Within ML-r2SCAN+rVV10, ML ZrSe2 supported on HfSiS is found to have a unrelaxed work of separation of 0.27 J/m².

The point defect La_Hg in HgCd2Se3 (Cc) was studied in ML-HSE06 (remark: further charges may be stable), where its transition level above valence band (+1/0) equals 0.93 eV.

A (20-1) slab of Mo5NbC4 (C2/m) was studied in ML-PBEsol, where its surface energy equals 2.62 J/m².

Vacancy-mediated oxygen self-diffusion in BaY3Mn4PbS3O22 (P-1) (ion charge: -2, path: the easiest) was studied in ML-r2SCAN on a learned potential's paths, where its migration barrier equals 0.69 eV.

a LaIr2/ZnSe (001) Schottky contact was studied in ML-r²SCAN, where its interface energy equals -0.34 J/m².

A (100) slab of CuC4Br2H4Cl2 (C2/m) (from the bulk band edges) was studied in ML-r2SCAN+rVV10, where its ionization energy equals 6.31 eV.

A (20-1) slab of La2NbO5 (Cm) (from the bulk band edges) was studied in ML-HSE06, where its ionization energy equals 4.15 eV.

A (211) slab of Zn4SiN4 (I-4) (from the bulk band edges) was studied in ML-r²SCAN, where its ionization energy equals 5.27 eV.

Within ML-r²SCAN, NaSr4Mg7ON7 (P3m1) is found to have a formation energy of -0.99 eV per atom.

A (010) slab of TiTe2O8 (P2/c) was studied in ML-r²SCAN, where its ionization energy equals 8.47 eV.

Within ML-r²SCAN, amorphous Mg27.6Al13.5La9O26.9N23 (remark: a learned potential made the glass) is found to have a static dielectric constant of 14.8.

ordered Ta2FeSn1.5Ge0.5Os3 (P-6) was studied in ML-r²SCAN, where its bulk modulus equals 238 GPa.

Sr4Ta2O9 (P63/m) was studied in ML-HSE06, where its estimated band gap equals 5.96 eV.

Within ML-r2SCAN+rVV10, Ba3SrP24H24C8O20 (P1) is found to have a formation energy of -1.03 eV per atom.

Within ML-r2SCAN, quasi-harmonic to first order, Ga3Sc3O8 (Cm) is found to have a mean linear thermal expansion at 300 K by r2SCAN of 5.6 10⁻⁶/K.

Within ML-r2SCAN+rVV10, amorphous Si36.4Ca5O20.5N38.1 (remark: a learned potential made the glass) is found to have a density of 2.86 g/cm³.